- CaTaSbO6 (P-31c), at 300 K: ML-r²SCAN lattice thermal diffusivity 2.80 mm²/s
- Mg2O9V4 (P-1), at T = 300 K: ML-r²SCAN+U frequency below which heat is carried (50%) 84.5 cm-1